Estimates for ideal, clean interfaces

In(001)/Pd(100) stack by ML-predicted r²SCAN+rVV10 → interfacial work of separation 3.49 J/m²
orthorhombic perovskite LaCrO3(100) covered by monoclinic Pt3Si(10-1) by ML-predicted r²SCAN+rVV10 (remark: this method failed a lab check: work of separation) → interfacial work of separation 1.99 J/m²
Cr(110)/C-ended antiperovskite-structured Ti$_{3}$AlC(111) by ML-predicted r²SCAN+rVV10 (remark: this method has passed no lab check, and failed one on pairs that react) → interfacial work of separation 4.72 J/m²
Au(110)/Na$_{2}$HgO$_{2}$(110) stack by ML-predicted r²SCAN+rVV10 (remark: this method failed a lab check: work of separation) → interfacial work of separation 0.9 J/m²